# Neural-network predictions for real and hypothetical materials (not simulated directly)

Au2O(SeO3)2 (space group Pba2, no. 32) / ML-r2SCAN and r2SCAN+rVV10 / ionic permittivity 2.12
Y4NiIrPt (space group C2/m, no. 12) / ML-r2SCAN / Young's modulus 77 GPa
MgCd3Bi4B15RuO36 (space group P21/c, no. 14), at T = 300 K / ML-r2SCAN / lattice thermal conductivity in 100 nm grains 1.62 W/(m K)
MgHg2Se3 (space group Imm2, no. 44), substitutional N impurity at the Se site / ML-HSE06 (remark: further charges may be stable) / transition level below conduction band (+1/0) 0.77 eV